## amorphous Ge–Si–Se (7 at.% Ge, 18 at.% Si and 75 at.% Se)
ML-r2SCAN+rVV10 results
remark: a learned potential made the glass
average number of nearest neighbors per atom: 2.5

## CsSmP4O12 [C2/c], at 300 K
ML-r²SCAN results
percent of lattice heat conduction due to interband phonon tunneling: 22.7

## Ag2Ir4GaSi3 [P-4m2]
ML-r²SCAN results
figure of merit ρλ along the optimal transport axis: 12.6 ×10⁻¹⁶ Ω m²

## ZnGeSbAs [Cc]
ML-r2SCAN+rVV10 shifted to the HSE06 gap results
direct-transition absorption onset at α = 10 × 10⁴ cm⁻¹: 1.65 eV